Surrogate-model predictions

{"compound": "Mo₅Si₃(110) on ScNiSb(110)", "method": "ML-r2SCAN+rVV10", "remark": "this method failed a lab check: work of separation", "work of separation per unit area [J/m^2]": 2.84}
{"compound": "Na₂PtO₂(010) on SiC₂N₄(100)", "method": "ML-r2SCAN+rVV10", "work of separation per unit area [J/m^2]": 0.76}
{"compound": "Pt(111) on Na₂Te(110)", "method": "ML-r2SCAN+rVV10", "remark": "this method failed a lab check: work of separation", "work of separation per unit area [J/m^2]": 1.42}
{"compound": "Pm-3m SmRh(110) on I4/mmm TaNi2(001)", "method": "ML-r2SCAN+rVV10", "work of separation per unit area [J/m^2]": 3.4}
{"compound": "Fm-3m Ir(111) on I41/amd ThCl4(101)", "method": "ML-r2SCAN+rVV10", "remark": "this method failed a lab check: work of separation", "work of separation per unit area [J/m^2]": 0.6}
{"compound": "AuSn₄(010) on Ta₂C(0001)", "method": "ML-r2SCAN+rVV10", "work of separation per unit area [J/m^2]": 3.17}
{"compound": "LaCuO₃(01-12) on ZrGeTe₄(010)", "method": "ML-r2SCAN+rVV10", "remark": "this method failed a lab check: work of separation", "work of separation per unit area [J/m^2]": 0.95}
{"compound": "P63/mmc BaAgSb(10-10) on P2/c ScNbO4(010)", "method": "ML-r2SCAN+rVV10", "work of separation per unit area [J/m^2]": 0.62}
{"compound": "Pm-3n V3Sn(100) on P213 RuSi(100)", "method": "ML-r2SCAN+rVV10", "remark": "this method failed a lab check: work of separation", "work of separation per unit area [J/m^2]": 4.54}
{"compound": "LaPb₃(111) on YVO₄(100)", "method": "ML-r2SCAN+rVV10", "remark": "this method failed a lab check: work of separation", "work of separation per unit area [J/m^2]": 0.94}
{"compound": "YNi₂(110) on Nb₃Au(110)", "method": "ML-r2SCAN+rVV10", "work of separation per unit area [J/m^2]": 4.65}
{"compound": "ZrGe(001) on Ir(111)", "method": "ML-r2SCAN+rVV10", "work of separation per unit area [J/m^2]": 3.98}
{"compound": "PbS(100) on In₄Se₃(010)", "method": "ML-r2SCAN+rVV10", "work of separation per unit area [J/m^2]": 0.26}
{"compound": "CuPd(110) on top of Fe2P-type Pd₂Si(11−21)", "method": "ML-r2SCAN+rVV10", "remark": "this method has passed no lab check, and failed one on pairs that react", "interface separation energy [J/m^2]": 3.25}
{"compound": "Pm-3m TiIr3(110) on R-3c Ni3C(10-14)", "method": "ML-r2SCAN+rVV10", "work of separation per unit area [J/m^2]": 4.97}
{"compound": "Ti₂InN(0001) on trigonal GeO₂(10-10)", "method": "ML-r2SCAN+rVV10", "remark": "this method failed a lab check: work of separation", "work of separation per unit area [J/m^2]": 4.47}
{"compound": "Ibam Ti6Ge5(011) on R-3m RbLuS2(10-14)", "method": "ML-r2SCAN+rVV10", "remark": "this method failed a lab check: work of separation", "work of separation per unit area [J/m^2]": 1.2}
{"compound": "Pm-3m FeRh(110) on P63/mmc V2GaC(0001)", "method": "ML-r2SCAN+rVV10", "work of separation per unit area [J/m^2]": 4.79}
{"compound": "R32 Ni3Se2(01-12) on Fm-3m HfN(100)", "method": "ML-r2SCAN+rVV10", "work of separation per unit area [J/m^2]": 1.3}
{"compound": "Fm-3m Rh(110) on Fm-3m ScS(100)", "method": "ML-r2SCAN+rVV10", "work of separation per unit area [J/m^2]": 2.9}
{"compound": "V₂GaC(0001) on Cu₃Au(100)", "method": "ML-r2SCAN+rVV10", "work of separation per unit area [J/m^2]": 4.4}
{"compound": "P-3m1 La2O3(01-11) on F-43m CuBr(111)A", "method": "ML-r2SCAN+rVV10", "work of separation per unit area [J/m^2]": 0.76}
{"compound": "ScGe(010) on Cu₂S(101)", "method": "ML-r2SCAN+rVV10", "remark": "this method failed a lab check: work of separation", "work of separation per unit area [J/m^2]": 1.69}
{"compound": "ScPt₃(100) on Sc₂Te₃(001)", "method": "ML-r2SCAN+rVV10", "remark": "this method failed a lab check: work of separation", "work of separation per unit area [J/m^2]": 1.79}